ML PdSe₂ contacted by Fe (110) | ML-r²SCAN+rVV10 with HSE06 band edges (remark: this method failed a lab check) | n-type Schottky barrier height 1.09 eV